formula; functional; remark; estimated gap with tail states [eV]
amorphous Al0.76Mg0.24OxNy (N/(N+O) = 0.32); ML-HSE06; a learned potential made the glass; 3.7
amorphous As74Ta26 oxynitride with 23% N; ML-r2SCAN; a learned potential made the glass; 2.4